# Approximate values from a learned model

[an ML model of the study of a defect (r2SCAN, against HSE06's band edges)] SrCa2O3 [P-3m1], H_i center (remark: further charges may be stable): defect formation energy E_f (EF at midgap, most favorable chemical potentials) = 1.3 eV
[ML-r2SCAN with HSE06 band edges] PtIn6Ge2O9 [Fm-3m], vanadium incorporated on the Pt sublattice, at the chemical potential limit most favorable to the defect (remark: further charges may be stable): formation energy ΔEf with the Fermi level at the center of the bandgap = 3.7 eV
[ML-DFT-HSE06] Sr3Ca2MgCr6O24 [P-3m1]: high-frequency dielectric constant = 3.2
[ML-DFT-r2SCAN] Mg4SnS5 [C2/m]: effective hole mass = 0.6 m0
[ML-r2SCAN+U] CsMo(SO4)2 [P-3]: effective hole mass = 15 m0
[ML-DFT-HSE06] Ruddlesden–Popper Na2La2Ti3O10: high-frequency dielectric constant = 4.4
[ML-DFT-r2SCAN] Sr2PtSnO6 [P21/c]: high-frequency dielectric constant = 5.8
[an ML model of the study of a defect (r2SCAN, against HSE06's band edges)] ZnP2 [P21/c], Na_i center (remark: further charges may be stable): defect formation energy E_f (EF at midgap, most favorable chemical potentials) = 1.0 eV